Machine-learning estimates, not calculations

[estimated HSE06 hybrid DFT] low quartz (silica), F_O–Ca_Si pair: complex binding energy (neutral defects, positive means attraction) = 6.41 eV
[ML-estimated HSE06 hybrid DFT] HfSiO4 (I41/amd), Be on Hf's site next to F on O's site: complex binding energy ((Be_Hf–F_O)′ from Be_Hf′′ + F_O•, positive means attraction) = 1.73 eV
[ML-predicted HSE06 hybrid DFT] IGZO (P2/m), Zn_Ga–Te_O pair, chemically ordered alloy: complex binding energy ((Te_O–Zn_Ga)′ from Te_O× + Zn_Ga′, positive means attraction) = 0.27 eV
[surrogate HSE06 hybrid DFT] 2H-tungsten diselenide (P6_3/mmc), Ni_i–I_Se pair: complex binding energy (neutral defects, positive means attraction) = -0.1 eV
[ML-predicted HSE06 hybrid DFT] zinc selenide, Fe_i–In_Zn pair: complex binding energy (neutral defects, positive means attraction) = 0.09 eV
[estimated HSE06 hybrid DFT] wurtzite ZnO (P63mc), vacancy of Zn next to interstitial Li: complex binding energy (Fermi energy at the conduction band edge, positive means attraction) = 2.51 eV
[estimated HSE06 hybrid DFT] aluminum nitride, Sn_Al–Be_Al pair: complex binding energy ((Be_Al–Sn_Al)× from Be_Al′ + Sn_Al•, positive means attraction) = 0.7 eV
[surrogate HSE06 hybrid DFT] hexagonal boron nitride, F_N–Ca_B pair: complex binding energy ((Ca_B–F_N)• from Ca_B′ + F_N••, positive means attraction) = 5.22 eV
[ML-HSE06 hybrid DFT] gallium phosphide, v_P–Mn_Ga pair: complex binding energy ((Mn_Ga–v_P)× from Mn_Ga′ + v_P•, positive means attraction) = 1.16 eV
[ML-estimated HSE06 hybrid DFT] monoclinic HfO2 (P21/c), S on O's site next to interstitial vanadium (V, which isn't a vacancy): complex binding energy (Fermi energy at the conduction band edge, positive means attraction) = 0.59 eV
[estimated HSE06 hybrid DFT] α-alumina, Cu_i–Be_Al pair: complex binding energy (neutral defects, positive means attraction) = 7.64 eV
[estimated HSE06 hybrid DFT] hexagonal lanthanum oxide, v_La–Sc_La pair: complex binding energy ((Sc_La–v_La)× from Sc_La× + v_La×, positive means attraction) = 0.48 eV